# Surrogate-model predictions for real and hypothetical materials

HfZnF$_6$ (R$\bar{3}$), (01$\bar{1}$2) face | ML-DFT-r2SCAN | ionization potential: 10.0 eV
Mg$_2$GeSiP$_4$ (Pc), (010) face | ML-r²SCAN+rVV10 | ionization potential: 5.5 eV
BeScCsTe$_{20}$Se$_{12}$ (I$\bar{4}$m2), (001) face | ML-r²SCAN+rVV10 | ionization potential: 4.9 eV
In$_2$TeS$_2$ (I4$_1$md), (100) face | ML-r²SCAN+rVV10 | ionization potential: 5.6 eV
TlCuZn12S14 (R3), (11-20) surface | ML-DFT-r2SCAN | ionization potential: 5.6 eV
Zr$_3$TiMg$_2$Li$_4$N$_8$ (R$\bar{3}$m), (0001) face | ML-DFT-r2SCAN | ionization potential: 2.2 eV
CuZn2O3 (P42/mmc), (101) surface | ML-DFT-r2SCAN | ionization potential: 5.3 eV
BeB2H6 (Ibam), (010) surface | ML-DFT-r2SCAN | ionization potential: 7.3 eV
OsCa$_2$O$_6$ (P4$_2$/mnm), (001) face | ML-DFT-r2SCAN | ionization potential: 5.2 eV
WMgLi$_4$O$_6$ (Fdd2), (010) face | ML-r²SCAN+rVV10 | ionization potential: 5.8 eV
LaSb$_3$S$_6$ (P2$_1$/m), (12$\bar{1}$) face | ML-r²SCAN+rVV10 | ionization potential: 5.5 eV
TaGdNaKO$_5$ (P4/nmm), (101) face | ML-DFT-r2SCAN | ionization potential: 4.3 eV
V$_2$BeK$_2$O$_7$ (P$\bar{4}$2$_1$m), (100) face | ML-r²SCAN+rVV10 | ionization potential: 5.5 eV
AgHg2InS4 (I-42m), (103) surface | ML-DFT-r2SCAN | ionization potential: 5.8 eV
Al$_2$MgTeS$_6$ (C2/c), (001) face | ML-r²SCAN+D4 | ionization potential: 6.1 eV
LiSi2P3 (Cmc21), (010) surface | ML-r²SCAN+rVV10 | ionization potential: 5.4 eV